Estimates for ideal, clean interfaces

* LiPb(11-20) (R-3m)/CdSe(11-20) (P6_3mc) interface: surrogate r2SCAN+rVV10 (remark: this method failed a lab check: work of separation) work of separation (WoS) 0.56 J/m2
* P63/mmc NiAs(10-10) on P63mc InN(11-20): surrogate r2SCAN+rVV10 (remark: this method failed a lab check: work of separation) work of separation (WoS) 1.5 J/m2
* YSi2(10-10) (P6/mmm)/PbS(110) (Fm-3m) interface: surrogate r2SCAN+rVV10 (remark: this method failed a lab check: work of separation) work of separation (WoS) 0.74 J/m2
* W(110) (Im-3m)/MoO3(100) (Pnma) interface: surrogate r2SCAN+rVV10 (remark: this method failed a lab check: work of separation) work of separation (WoS) 2.22 J/m2
* I4/mmm VNi3(112) on P6222 NbGe2(0001): surrogate r2SCAN+rVV10 work of separation (WoS) 4.42 J/m2
* Rh2P(111) (Fm-3m)/Nb2B3(010) (Cmcm) interface: surrogate r2SCAN+rVV10 work of separation (WoS) 3.96 J/m2
* Fm-3m Rh(100) on P-4m2 Si3Ge(110) [diamond structure (100)]: surrogate r2SCAN+rVV10 (remark: this method failed a lab check: work of separation) work of separation (WoS) 5.04 J/m2
* ErMg(110) (Pm-3m)/MgAg(110) (Pm-3m) interface: surrogate r2SCAN+rVV10 work of separation (WoS) 2.01 J/m2
* Rh(111) (Fm-3m)/MnTiO3(0001) (R-3) interface: surrogate r2SCAN+rVV10 (remark: this method failed a lab check: work of separation) work of separation (WoS) 1.37 J/m2
* YSi(001) (Cmcm)/Hf2Ge(211) (I4/mcm) interface: surrogate r2SCAN+rVV10 work of separation (WoS) 2.37 J/m2
* Cu3VS4(110) (P-43m)/TiPtGe(110) (F-43m) interface: surrogate r2SCAN+rVV10 work of separation (WoS) 1.62 J/m2
* R-3m Sb(0001) on P4/mmm TiAl(101): surrogate r2SCAN+rVV10 work of separation (WoS) 1.28 J/m2